compound & space group & case & method & remark & (0/−1) thermodynamic transition level above the valence band edge [eV] \\
\hline
BaGe(AsO$_{4}$)$_{2}$ & P$\bar{1}$ & substitutional Al on the Ge site & ML-DFT-HSE06 & further charges may be stable & 0.9 \\
alumina (Al$_{2}$O$_{3}$) & C2/m & substitutional Ni on the Al site & ML-r2SCAN with HSE06 band edges & further charges may be stable & 2.2 \\
Zn$_{2}$WO$_{4}$ & C2/c & substitutional Pt on the W site & ML-r2SCAN with HSE06 band edges & further charges may be stable & 0.4 \\
Tm$_{6}$UO$_{12}$ & R$\bar{3}$ & substitutional Nb on the U site & ML-r2SCAN with HSE06 band edges & further charges may be stable; 4f levels left out & 1.0 \\
Ba2In2O5 & Ima2 & K on Ba's site & ML-DD-RSH-CAM & further charges may be stable & 0.9 \\
Zn$_{2}$SiAs$_{2}$Se & I$\bar{4}$m2 & vacant Si site & ML-r2SCAN with HSE06 band edges & further charges may be stable & 0.7 \\
beryllium sulfide (BeS) & F$\bar{4}$3m & substitutional F on the S site & ML-DFT-HSE06 & further charges may be stable & 3.9 \\
In$_{3}$TmO$_{6}$ & R$\bar{3}$ & vacant O site & ML-r2SCAN with HSE06 band edges & further charges may be stable; 4f levels left out & 3.8 \\
niobium trisulfide (NbS$_{3}$) & P2$_{1}$/c & substitutional As on the S site & ML-DD-RSH-CAM & further charges may be stable & 1.0 \\
magnesium germanide (Mg$_{2}$Ge) & Fm$\bar{3}$m & substitutional Al on the Mg site & ML-DD-RSH-CAM & further charges may be stable & 0.7 \\
Cu2ZnSiTe2Se2 & C2 & N on Se's site & ML-r2SCAN with HSE06 band edges & further charges may be stable & 0.0 \\
K$_{3}$VO$_{3}$S & P2$_{1}$/m & substitutional Sn on the vanadium site & ML-r2SCAN with HSE06 band edges & further charges may be stable & 1.7 \\
double perovskite calcium magnesium tungstate & - & H interstitial & ML-DFT-HSE06 & further charges may be stable & 4.7 \\
Cs$_{4}$Co$_{3}$NiPd$_{2}$S$_{8}$ & P3m1 & substitutional vanadium on the Pd site & ML-DFT-HSE06 & further charges may be stable & 1.7 \\
Cs$_{3}$Bi$_{2}$Cu$_{3}$S$_{6}$ & P2/m & substitutional N on the S site & ML-DFT-HSE06 & further charges may be stable & 0.3 \\
Ge$_{2}$BiO$_{2}$(AsO$_{4}$) & Cmc2$_{1}$ & Ge on the Bi site & ML-r2SCAN with HSE06 band edges & further charges may be stable & 2.0 \\